Surrogate-model predictions

estimated r²SCAN+rVV10 gives In(001) (I4/mmm) grown on WS₂(0001) (P6₃/mmc) (remark: this method failed a lab check: work of separation) a work of separation of 0.37 J/m². estimated r²SCAN+rVV10 predicts that SnS(100) (Pnma) grown on LaCuOSe(100) (P4/nmm) has a work of separation of 0.66 J/m². estimated r²SCAN+rVV10 gives I4/mmm TiAl3(001) on Fm-3m ScB12(100) a work of separation of 4.5 J/m². estimated r²SCAN+rVV10 predicts that K₂Pt(111) (Fm3̄m) grown on 6H SiC(0001)A has a work of separation of 1.76 J/m².